ML estimates for materials that may not exist (not calculations)

According to ML-r2SCAN+U and HSE06, CoAlGaF₆ (space group P312, no. 149) has a thin-film piezo coefficient e31f (max.) of 0.27 C m⁻².
According to ML-DFT (r2SCAN), NiBi2SiO6 (space group Cc) has a thin-film piezo coefficient e31f (max.) of 2.1 C m⁻².
According to ML-DFT (r2SCAN), Ra3In12GePdSe22 (space group Pca21) has a thin-film piezo coefficient e31f (max.) of 0.33 C m⁻².
At the ML-DFT (r2SCAN) level, SrTiSi₃O₉ (space group P6̄c2, no. 188) shows a thin-film piezo coefficient e31f (max.) of 0.07 C m⁻².